C17H14ClNO [P21] by ML-hybrid DFT (HSE06) → estimated band gap 3.8 eV
ordered CdTe0.75Se0.25 [No. 160], Na_Cd, at the allowed chemical potentials that minimize its formation energy by ML-r2SCAN+rVV10 with HSE06 band edges (remark: further charges may be stable) → formation energy with Fermi level in mid gap 0.6 eV
W3Ga2Si4 [C2], (001) surface by ML-DFT (r2SCAN) → adsorption energy of F by r2SCAN -1.2 eV
Zr8GaNiRu3Pt3 [No. 43], (110) surface by ML-DFT (r2SCAN) → work function 3.8 eV
MoOBr4 [No. 79] by ML-r2SCAN and r2SCAN+rVV10 → static dielectric constant 9
Ho2Mg7Ni21TeC9 [No. 1] by ML-DFT (r2SCAN) → shear modulus 59 GPa
SnTe (111) (Fm-3m) grown on Ca3SiO (100) (Pnma), coincidence cell 2 by ML-r2SCAN+rVV10 (remark: this method failed a lab check) → work of separation 1.4 J/m²
Cu3B5O9 [No. 19] by ML-hybrid DFT (HSE06) → static dielectric constant 7
Cu2RhSeS2 [C2/m] by ML-DFT (r2SCAN) → formation energy -0.3 eV/atom
ScMgCF [No. 186] by ML-DFT (r2SCAN) → hole mass 1.9 m_e
AuGa/N-terminated diamond (001) stack by ML-r2SCAN with HSE06 band edges (remark: this method failed a lab check) → electron barrier 3.3 eV
cesium sodium hexacyanocobaltate(III) [No. 14], (001) surface, from the bulk band edges by ML-DFT (r2SCAN) → ionization energy 7.1 eV
TaNi2Ga/Ga2AsP (001) stack by ML-r2SCAN with HSE06 band edges (remark: this method failed a lab check) → electron barrier 1.0 eV
K6Cu2AgRu3Cl26 [No. 216] by ML-hybrid DFT (HSE06) → estimated band gap 0.2 eV
amorphous Hf65La29Al6 oxynitride with 41% N by ML-DFT (r2SCAN) (remark: a learned potential made the glass) → static dielectric constant 24
SrPd3Zn2 [No. 191], neutral V_Zn, under zinc-rich conditions by ML-DFT (r2SCAN) → formation energy 1.7 eV